Estimates, from a fitted model

# ML-estimated bandgap [electron volts]; ML-estimated dielectric constant; ML-estimated formation enthalpy [eV/atom]; ML-estimated linear coefficient of thermal expansion [10⁻⁶/K]; ML-estimated high-frequency relative permittivity
cubic Na3SBr (Pm-3m): 3.48, 8, -1.47, 31.9, 3.1
CrBr2.95Cl0.05: 1.56, 6.1, -1.04, 24.0, 4.6
RbAsS2: 2.41, 10, -0.74, 32.8, 4.4
La2.25Nd0.75WS6Cl3: 2.17, 16, -1.95, 14.2, 5.9
Sr2Y(LiO2)4: 4.70, 12, -2.43, 18.8, 3.2
Pb3MgV2O9: 2.86, 31, -2.09, 12.0, 4.9
CsCeGeS4: 2.71, 10, -1.57, 16.6, 4.3
CsCeCdS3: 2.67, 11, -1.73, 16.3, 4.2
Gd5Se4BrO15: 4.64, 12, -2.50, 13.0, 3.8
Cu2PbW3S9: 1.04, 15, -0.62, 10.4, 10
RbCeSe1.95S0.05: 2.30, 10, -2.02, 16.2, 4.3
HfS2O8: 6.01, 13, -2.14, 9.5, 3.2
Mg3Bi1.96Te0.04: 0.21, 32, -0.33, 22.1, 16
Cu2ZnSnS2.22Se1.78: 1.29, 12, -0.54, 9.7, 8
CsBiSi2S6: 2.17, 15, -0.85, 18.0, 5.6
CsGdAs2P2O12: 5.23, 7.6, -2.40, 11.4, 2.8
EuCuPSe4: 1.84, 12, -0.86, 13.8, 7.1
triclinic Li4Nb6Mg7O24 (P-1): 4.44, 14, -2.93, 11.5, 3.8
Te6H6SO2: 1.76, 17, -0.29, 24.5, 7.2
Be0.15Zn0.85O: 3.71, 8, -1.99, 5.4, 3.5
rhombohedral Na2HfTeO6 (R3): 3.64, 20, -2.32, 11.2, 3.5
La1.1Bi0.9S3: 1.03, 46, -1.47, 14.5, 10
YCo0.9Fe0.1O3: 1.31, 17, -2.65, 9.4, 5.8
K3NaSi3Se8: 2.79, 7.8, -1.03, 25.3, 4.2